Properties predicted by machine learning for possibly hypothetical materials (not simulated directly):

triclinic Mn6Ti4Zr6CsS24 [P1] by ML-DFT-r2SCAN -> minimum lattice thermal conductivity 0.609 W/(m K)
monoclinic Ba2SiO2S2 [P21/m] by ML-DFT-r2SCAN -> minimum lattice thermal conductivity 0.630 W/(m K)
monoclinic lanthanum protactinium telluride (LaPaTe4) [C2/m] by ML-r2SCAN+rVV10 -> minimum lattice thermal conductivity 0.311 W/(m K)
trigonal Y-Pd-In compound YPd3In2 [P-3m1] by ML-DFT-r2SCAN (remark: probably metallic, and in good metals electrons carry most of the heat) -> minimum lattice thermal conductivity 0.618 W/(m K)
tetragonal Ag16Be7Mg8La32P [I4/mmm] by ML-DFT-r2SCAN (remark: probably metallic, and in good metals electrons carry most of the heat) -> minimum lattice thermal conductivity 0.412 W/(m K)
ScPdSn [P-62c] by ML-DFT-r2SCAN (remark: probably metallic, and in good metals electrons carry most of the heat) -> minimum lattice thermal conductivity 0.769 W/(m K)
monoclinic Hf-Zr-Cr-Hg compound HfZr2Cr8Hg [Cc] by ML-DFT-r2SCAN (remark: probably metallic, and in good metals electrons carry most of the heat) -> minimum lattice thermal conductivity 0.818 W/(m K)
ThP [C2/m] by ML-r2SCAN+rVV10 (remark: probably metallic, and in good metals electrons carry most of the heat) -> minimum lattice thermal conductivity 0.621 W/(m K)
triclinic gadolinium tantalum oxide (GdTa3O9) [P-1] by ML-DFT-r2SCAN -> minimum lattice thermal conductivity 1.24 W/(m K)
HoRuGa4 [Pbam] by ML-DFT-r2SCAN (remark: probably metallic, and in good metals electrons carry most of the heat) -> minimum lattice thermal conductivity 0.830 W/(m K)
triclinic C9H8O4S [P-1] by ML-r2SCAN+rVV10 -> minimum lattice thermal conductivity 0.94 W/(m K)
cubic SiMoMn4 [F-43m] by ML-DFT-r2SCAN (remark: probably metallic, and in good metals electrons carry most of the heat) -> minimum lattice thermal conductivity 1.32 W/(m K)
tetragonal lanthanum tantalum platinum germanide (La2TaPt4Ge3) [P-4m2] by ML-DFT-r2SCAN (remark: probably metallic, and in good metals electrons carry most of the heat) -> minimum lattice thermal conductivity 0.550 W/(m K)
rhombohedral lanthanum palladium aluminum germanide (LaPdAl4Ge2) [R-3m] by ML-DFT-r2SCAN (remark: probably metallic, and in good metals electrons carry most of the heat) -> minimum lattice thermal conductivity 0.89 W/(m K)
orthorhombic Ga-Cu-Ru-Pt compound Ga4Cu10RuPt [C2221] by ML-DFT-r2SCAN (remark: probably metallic, and in good metals electrons carry most of the heat) -> minimum lattice thermal conductivity 1.00 W/(m K)
triclinic C13H12N2O [P-1] by ML-r2SCAN+rVV10 -> minimum lattice thermal conductivity 1.02 W/(m K)
SnSi7 [Cmcm] by ML-r2SCAN+rVV10 -> minimum lattice thermal conductivity 1.13 W/(m K)
BaYAu2Ga2 [P-3m1] by ML-DFT-r2SCAN (remark: probably metallic, and in good metals electrons carry most of the heat) -> minimum lattice thermal conductivity 0.477 W/(m K)
tetragonal AlTeMo2AsP4 [P4/nmm] by ML-r2SCAN+rVV10 (remark: probably metallic, and in good metals electrons carry most of the heat) -> minimum lattice thermal conductivity 1.12 W/(m K)
hexagonal yttrium iridium aluminum silicide (Y3IrAl3Si2) [P-62m] by ML-DFT-r2SCAN (remark: probably metallic, and in good metals electrons carry most of the heat) -> minimum lattice thermal conductivity 1.06 W/(m K)
tetragonal Sc-Co-Mg compound Sc3Co2Mg [P4/mmm] by ML-DFT-r2SCAN (remark: probably metallic, and in good metals electrons carry most of the heat) -> minimum lattice thermal conductivity 1.03 W/(m K)
rhombohedral CsPF6 (cesium hexafluorophosphate) [R-3] by ML-DFT-r2SCAN -> minimum lattice thermal conductivity 0.462 W/(m K)
cubic Mg-Ti-Co compound MgTi3Co4 [Im-3m] by ML-DFT-r2SCAN (remark: probably metallic, and in good metals electrons carry most of the heat) -> minimum lattice thermal conductivity 1.41 W/(m K)
cubic dysprosium copper antimonide (DyCuSb) [F-43m] by ML-DFT-r2SCAN (remark: probably metallic, and in good metals electrons carry most of the heat) -> minimum lattice thermal conductivity 0.601 W/(m K)
triclinic CoMnSr3Ge3O12 [P1] by ML-r2SCAN+U -> minimum lattice thermal conductivity 1.20 W/(m K)
tetragonal Ca-Mg-Pt-Zn compound Ca2MgPt4Zn3 [P-4m2] by ML-DFT-r2SCAN (remark: probably metallic, and in good metals electrons carry most of the heat) -> minimum lattice thermal conductivity 0.583 W/(m K)
hexagonal HgIn2Ba6Sb5As [P-6m2] by ML-r2SCAN+rVV10 -> minimum lattice thermal conductivity 0.334 W/(m K)
monoclinic barium copper molybdenum oxide (Ba3Cu2Mo4O17) [C2/c] by ML-r2SCAN+rVV10 -> minimum lattice thermal conductivity 0.762 W/(m K)
monoclinic tantalum zinc silicide (Ta2ZnSi2) [C2/m] by ML-DFT-r2SCAN (remark: probably metallic, and in good metals electrons carry most of the heat) -> minimum lattice thermal conductivity 1.07 W/(m K)
monoclinic C17H13CuN3O6 [C2] by ML-r2SCAN+rVV10 -> minimum lattice thermal conductivity 1.09 W/(m K)
HfIn3Co3Si9 [Pmmm] by ML-DFT-r2SCAN (remark: probably metallic, and in good metals electrons carry most of the heat) -> minimum lattice thermal conductivity 1.08 W/(m K)
rhombohedral Ca-Pt-Sn compound CaPt2Sn [R-3m] by ML-DFT-r2SCAN (remark: probably metallic, and in good metals electrons carry most of the heat) -> minimum lattice thermal conductivity 0.532 W/(m K)